These calculated values have been blurred a little, so none is exact.

The approximate DFT (r2SCAN) result for the unrelaxed work of adhesion of the amorphous Al2O3–crystalline Pt3W interface, with 2 O/nm² at the interface (remark: a learned potential made the glass) is about 2.5 J/m².
System: a vacancy–Zr defect pair (v_O–Zr_Sc) in C-type Sc2O3; functional: approximate DFT (r2SCAN); energy of the lowest-lying structure found with net charge +3 and pair distance 3.68 Å, referenced to the closest pair: -0.39 eV.
In the case of ML GeSe contacted by Sn(100), the rigid work of separation from approximate r2SCAN+rVV10 is 0.43 J/m².
According to approximate PBE0, the pairing energy (positive if bound) for La_Hf⁰ + Li_i⁺¹ → (La_Hf-Li_i)⁺¹ for La on Hf's site next to interstitial Li in monoclinic HfO2 (P21/c) equals about 0.61 eV.
[approximate DFT (r2SCAN)] The E_mig within the (0 0 1) plane for Ru diffusing interstitially in hexagonal BN (P63/mmc, 1+ charge state, unpaired electrons: 1) (remark: If the spin changes on the way, to 3 unpaired electrons, the barrier in r2SCAN could be as low as 1.15 eV; If the spin changes on the way, to 3 unpaired electrons, the barrier in HSE06 could be as low as 1.23 eV) is 1.7 eV.
Next is Mg on Sc's site next to interstitial H in cubic Sc2O3 (Ia-3), where approximate hybrid DFT (HSE06) puts the pairing energy (positive if bound) for neutral defects at 5.11 eV.
This section concerns substitutional As on the P site at the In0.5Al0.5P/In0.5Ga0.5P(001) interface (1.55×10¹⁴ per cm²), whose E(solute at interface) − E(solute in bulk In0.5Al0.5P) in approximate hybrid DFT (HSE06) is -0.04 eV.
What does approximate r2SCAN+rVV10 with HSE06 band edges give for the conduction band offset ΔEc (positive if lower in the substrate) of the cubic MgO(100)/tetragonal Ca4As2O(001) interface? 1.60 eV.
The approximate r2SCAN+rVV10 with HSE06 band edges prediction for the conduction band offset ΔEc (positive if lower in the bottom layer) of monolayer PtTeS stacked on monolayer HfS2 is -0.2 eV.
For monolayer MoSSe stacked on monolayer SnS2 (remark: this method failed a lab check: barrier for holes), the approximate r2SCAN+rVV10 with HSE06 band edges valence band offset ΔEv (positive if lower in the top layer) is about -1.65 eV.
The approximate r2SCAN+rVV10 with HSE06 band edges functional places the electron barrier height for a hexagonal TaSi2(10-10)/cubic SrTe(100) Schottky contact (remark: this method failed a lab check: a barrier's change between two metals on one substrate) at 0.86 eV.
For B on C's site next to vanadium (V, which isn't a vacancy) on Si's site in 4H-SiC (P63mc), approximate hybrid DFT (HSE06) gives the (0/-1) CTL above the VBM as about 2.4 eV.
The approximate hybrid DFT (HSE06) value of the (-1/-2) CTL below the CBM for S on P's site next to a vacancy of P in zinc-blende GaP (F-43m) (remark: S_P–v_P(-1) can rearrange into a lower defect; the host may rearrange around S_P–v_P(-1); S_P–v_P(-2) can rearrange into a lower defect; S_P–v_P can rearrange into a lower defect) is about 0.3 eV.
If approximate DFT (r2SCAN) is used for a Mg–Ga defect pair (Mg_Hf–Ga_Hf) in ordered Hf0.5Zr0.5O2 (Pc, an ordered alloy) (remark: the host may rearrange around Ga_Hf–Mg_Hf(+2); the host may rearrange around Ga_Hf–Mg_Hf(+1)), the resulting (+2/+1) CTL above the VBM is about -0.17 eV.
Within approximate DFT (r2SCAN), the vacancy–solute binding energy (positive values indicate attraction) for Au migration by the vacancy mechanism in Al (Fm-3m, fcc, on Al's site, paired with a vacancy of Al) comes to about 0.26 eV.
With approximate DFT (r2SCAN), the energy of the lowest-lying structure found with net charge +4 and pair distance 3.73 Å, referenced to the closest pair for a vacancy–W defect pair (v_O–W_Hf) in monoclinic HfO2 is -0.30 eV.
Property: electron barrier height; system: a PtSb/Si(111) Schottky contact (remark: this method failed its lab check); approximate r2SCAN with HSE06 band edges value: 0.7 eV.
Modelling N in place of Ge or Si at the interface of Si0.75Ge0.25 on Si(110) (1.19×10¹⁴ per cm²) (remark: another sort of site lies lower; the alloy is an ordered stand-in) with approximate hybrid DFT (HSE06), one finds that the change in ΔEv and ΔEc (Si0.75Ge0.25 − Si) is 0.01 eV.
